Surrogate-model predictions

Calculations on I4/mmm WSi2 (110)/P-3c1 Mg4Nb2O9 (0001) with ML-r2SCAN+rVV10 (remark: this method failed a lab check: work of separation) yield an interface separation energy of 0.87 J m-2.
Calculations on P-3m1 PtSe2 (0001)/Pm-3m LaSn3 (100) with ML-r2SCAN+rVV10 yield an interface separation energy of 1.18 J m-2.
With ML-r2SCAN+rVV10, we obtain for Fm-3m VH2 (110)/Fd-3m CoCr2O4 (110) (remark: this method failed a lab check: work of separation) an interface separation energy of 2.17 J m-2.
Calculations on Pm-3n V3Si (110)/Pm-3m VIr3 (110) with ML-r2SCAN+rVV10 yield an interface separation energy of 7.02 J m-2.
Calculations on Pm-3m PdCu3(110) on P6/mmm TiB2(0001) with ML-r2SCAN+rVV10 yield an interface separation energy of 4.81 J m-2.
With ML-r2SCAN+rVV10, we obtain for Fm-3m SnF3 (111)/R-3m B6P (0001) an interface separation energy of 2.36 J m-2.
With ML-r2SCAN+rVV10, we obtain for P63/mmc LiO (10-12)/P4/nmm PbBrF (001) an interface separation energy of 0.64 J m-2.
Calculations on Pm-3m NdZn (110)/Fm-3m BaSe (100) with ML-r2SCAN+rVV10 (remark: this method failed a lab check: work of separation) yield an interface separation energy of 0.76 J m-2.
With ML-r2SCAN+rVV10, we obtain for Pmmn Cu3Al (100)/P6322 Ni3N (0001) an interface separation energy of 4.41 J m-2.
Calculations on a K (110)/rutile-structured OsO2 (101) stack with ML-r2SCAN+rVV10 (remark: this method has passed no lab check, and failed one on pairs that react) yield a work of interfacial separation per unit area of 1.16 J m-2.
With ML-r2SCAN+rVV10, we obtain for P-3m1 Ag2F (10-10)/Cmcm NbB (001) an interface separation energy of 2.93 J m-2.
With ML-r2SCAN+rVV10, we obtain for F-43m GaSb (100)/F-43m CuI (100) an interface separation energy of 0.77 J m-2.
Calculations on a Zn (0001)/aluminium diboride-structured YB2 (10−11) stack with ML-r2SCAN+rVV10 (remark: this method has passed no lab check, and failed one on pairs that react) yield a work of interfacial separation per unit area of 2.06 J m-2.
With ML-r2SCAN+rVV10, we obtain for Pm-3m ZrIr3 (100)/Pm-3m Ti3InN (100) an interface separation energy of 5.1 J m-2.
With ML-r2SCAN+rVV10, we obtain for an Ag (111)/molybdenum disilicide-structured WSi2 (101) stack (remark: this method has passed no lab check, and failed one on pairs that react) a work of interfacial separation per unit area of 2.25 J m-2.
Calculations on Pnma PbBr2(101) on Pmn21 Cu3AsS4(110) with ML-r2SCAN+rVV10 yield an interface separation energy of 0.29 J m-2.
With ML-r2SCAN+rVV10, we obtain for Fd-3m YPt2 (111)/F-43m AgI (111)A (remark: this method failed a lab check: work of separation) an interface separation energy of 1.62 J m-2.
Calculations on P-3m1 SrZn2As2(10-11) on Fm-3m PbS(100) with ML-r2SCAN+rVV10 yield an interface separation energy of 0.8 J m-2.
Calculations on a Na (110)/VSi-terminated A15-structured V3Si (001) stack with ML-r2SCAN+rVV10 (remark: this method has passed no lab check, and failed one on pairs that react) yield a work of interfacial separation per unit area of 1.34 J m-2.
Calculations on P21 HfZrO4 (001) [ferroelectric hafnia (100)]/P-3m1 MgI2 (0001) with ML-r2SCAN+rVV10 yield an interface separation energy of 0.32 J m-2.
Calculations on P-6m2 WN (10-12)/I4/mmm Ca2ZnN2 (001) with ML-r2SCAN+rVV10 (remark: this method failed a lab check: work of separation) yield an interface separation energy of 2.84 J m-2.
With ML-r2SCAN+rVV10, we obtain for Pb(001) on OsB2(110) (ruthenium diboride structure) (remark: this method has passed no lab check, and failed one on pairs that react) a work of interfacial separation per unit area of 1.61 J m-2.
With ML-r2SCAN+rVV10, we obtain for I4/mmm RbAgO (110)/R-3m KSmS2 (0001) an interface separation energy of 0.36 J m-2.
With ML-r2SCAN+rVV10, we obtain for Pnma Sb2Se3 (101)/Fd-3m ZnGa2O4 (100) an interface separation energy of 0.88 J m-2.
Calculations on P-6m2 WC (10-11)/Fm-3m HfO2 (110) with ML-r2SCAN+rVV10 (remark: this method failed a lab check: work of separation) yield an interface separation energy of 2.12 J m-2.
With ML-r2SCAN+rVV10, we obtain for P21/m NbSe3(10-1) on Pnma PtSi(100) an interface separation energy of 0.69 J m-2.
With ML-r2SCAN+rVV10, we obtain for P-3m1 Tm2O2S (0001)/Fm-3m BaF2 (111) an interface separation energy of 0.72 J m-2.
Calculations on P63/mmc Cr2AlC (0001)/R3m Sb2TeSe2 (0001) with ML-r2SCAN+rVV10 (remark: this method failed a lab check: work of separation) yield an interface separation energy of 1.85 J m-2.
With ML-r2SCAN+rVV10, we obtain for Pnma LaYO3(100) on Ibam SiSe2(110) an interface separation energy of 0.32 J m-2.
With ML-r2SCAN+rVV10, we obtain for P42/mnm TiO2 (100)/R-3m RbLaSe2 (10-14) an interface separation energy of 0.63 J m-2.
Calculations on I4/m Nb5Se4 (110)/P2/c ScNbO4 (010) with ML-r2SCAN+rVV10 (remark: this method failed a lab check: work of separation) yield an interface separation energy of 0.93 J m-2.
With ML-r2SCAN+rVV10, we obtain for I41/amd Sn (101)/P4/mmm NbRu (110) an interface separation energy of 3.05 J m-2.